Approximate values: calculated results with some random noise added.

Method: approximate r2SCAN; property: E_m (3D, upper bound); structure: F migration by the vacancy mechanism in Ga2O3 (C2/m, β-phase, on O's site, paired with a vacancy of O, charge +1); value: 3.98 eV.
The value we adopt for the approximate r2SCAN E_m (3D, upper bound) of B migration by the interstitial mechanism in HfO2 (P21/c, monoclinic, charge +3) is about 3.49 eV.
For the E_m (3D, upper bound) of Zr_i diffusion in bulk 2H-WSe2 (q=+2, unpaired electrons: 2) (remark: r2SCAN's barrier changed by -0.15 eV from the smaller supercell to the larger, so it may not be converged in the cell's size), approximate r2SCAN yields 3.70 eV.
Within the approximate r2SCAN approximation, the E_m (3D, upper bound) for Pd_i diffusion in zircon-type ZrSiO4 (q=+2) takes the value 2.8 eV.
In the approximate r2SCAN description of S migration by the vacancy mechanism in Si2N2O (Cmc21, orthorhombic, on N's site, paired with a vacancy of N, charge +2) (remark: At the highest saddle the closed shell isn't the lowest electronic state), the E_m (3D, upper bound) is 7.16 eV.
Evaluating the E_m (3D, upper bound) for Vac_Co-mediated Zn_Co diffusion in hcp Co with approximate r2SCAN gives 1.53 eV.
The approximate r2SCAN upper bound to the energy barrier for 2D migration in the (0 1 0) plane for P_i diffusion in ordered ferroelectric HfZrO4 (q=-1) is about 1.10 eV.
Next is S migration by the vacancy mechanism in LiTaO3 (R3c, rhombohedral, on O's site, paired with a vacancy of O, charge +2) (remark: The lowest form's or the saddle's largest moves, in the smaller cell and then in HSE06, add up to over 0.8 Å, so HSE06's value is less sure), where approximate r2SCAN puts the E_m (3D, upper bound) at 1.9 eV.
For Au_i diffusion in rutile SnO2 (q=+3), the E_m (3D, upper bound) expected from approximate r2SCAN is about 1.1 eV.
The E_m (3D, upper bound) obtained with approximate r2SCAN for F_i diffusion in ordered zinc-blende InGaAs2 (q=-1) (remark: The lowest form's or the saddle's largest moves, in the smaller cell and then in HSE06, add up to over 0.8 Å, so HSE06's value is less sure) is 1.4 eV.
The approximate r2SCAN value of the upper bound to the energy barrier for 2D migration in the (2 0 -1) plane for Vac_Ga-mediated B_Ga diffusion in β-Ga2O3 (q=-3) is about 2.88 eV.
